Estimated by a model fitted to DFT

ML-estimated r2SCAN+rVV10 run on Ta2C(0001) on top of As(0001) finished: ideal work of separation = 2.4 J m⁻²